Surrogate-model predictions

[ML-estimated r²SCAN+rVV10] tetragonal TaO2(110) with a hexagonal Mg(0001) overlayer: ideal work of separation = 1.6 J m⁻²
[ML-estimated r²SCAN+rVV10] cubic ZrO2(110) with a zinc-blende AlSb(110) overlayer: ideal work of separation = 1.29 J m⁻²
[ML-estimated r²SCAN+rVV10] B2 YAg(110) with a hexagonal Pt2Ge(10-10) overlayer: ideal work of separation = 3.5 J m⁻²
[ML-estimated r²SCAN+rVV10] tetragonal BaTiO3(100) with an orthorhombic BaZnF4(010) overlayer: ideal work of separation = 1.12 J m⁻²